Properties predicted by machine learning for materials that may not exist (not first-principles results):

Ge$_{0.83}$Si$_{0.17}$O$_{2}$ glass was studied in ML-DFT-r2SCAN (remark: a learned potential made the glass), where its static dielectric constant equals 5.24.
Within ML-r2SCAN+rVV10, Si$_{0.9}$Al$_{0.1}$O$_{x}$N$_{y}$ glass (N/(N+O) = 0.19) (remark: a learned potential made the glass) is found to have a formation energy of -2.54 eV/atom.
The (10-10) surface of CoGe2 in P31 was studied in ML-DFT-PBEsol, where its work function equals 4.64 eV.
Within ML-DFT-r2SCAN, amorphous SiO2/HfO2 with an oxide layer of 75% Cs and 25% Ag (remark: a learned potential made the glass; this method failed a lab check; the HfO2 is largely crystalline) is found to have a threshold shift of -2.022 V.